Formula, Space group, Functional, Result
LaZnGaFeBIr, P1, "ML-r2SCAN, quasi-harmonic to first order", mean linear thermal expansion at 300 K by r2SCAN 9.6 10⁻⁶/K
Sc₃LaO₆, Cmc2₁, "ML-r2SCAN, quasi-harmonic to first order", mean linear thermal expansion at 300 K by r2SCAN 9.7 10⁻⁶/K
TePtGe, P2₁3, ML-r2SCAN, mean linear thermal expansion at 300 K 8.6 ppm/K
Ga₃Si₁₂As₄N₁₅, P4̄3m, "ML-r2SCAN, quasi-harmonic to first order", mean linear thermal expansion at 300 K by r2SCAN 2.7 10⁻⁶/K
lanthanum trialuminide, I4/mmm, ML-r2SCAN, mean linear thermal expansion at 300 K 13.1 ppm/K
Ce₅Si₆, Imma, ML-r2SCAN, mean linear thermal expansion at 300 K 10.8 ppm/K
HfNb₃O₆, R3̄, "ML-r2SCAN, quasi-harmonic to first order", mean linear thermal expansion at 300 K by r2SCAN 3.7 10⁻⁶/K
Ni₅Si₃, P6₃/mcm, ML-r2SCAN, mean linear thermal expansion at 300 K 11.8 ppm/K
CsLiSe, P4/nmm, ML-r2SCAN+rVV10, mean linear thermal expansion at 300 K 26.2 ppm/K
La4PtNi, P21/m, "ML-r2SCAN, quasi-harmonic to first order", mean linear thermal expansion at 300 K by r2SCAN 9.8 10⁻⁶/K
NbNi7SnB, F-43m, ML-r2SCAN, mean linear thermal expansion at 300 K 10.9 ppm/K
ScCu₂Al, Fm3̄m, "ML-r2SCAN, quasi-harmonic to first order", mean linear thermal expansion at 300 K by r2SCAN 14.5 10⁻⁶/K
NaLaO(SO₄), P2₁/c, "ML-r2SCAN, quasi-harmonic to first order", mean linear thermal expansion at 300 K by r2SCAN 16.4 10⁻⁶/K
BaNi₂, Fd3̄m, "ML-r2SCAN, quasi-harmonic to first order", mean linear thermal expansion at 300 K by r2SCAN 18.2 10⁻⁶/K
NiSnAs2, I-42d, ML-r2SCAN, mean linear thermal expansion at 300 K 7.7 ppm/K
Ca₃AgZn, P2₁/m, ML-r2SCAN, mean linear thermal expansion at 300 K 18.9 ppm/K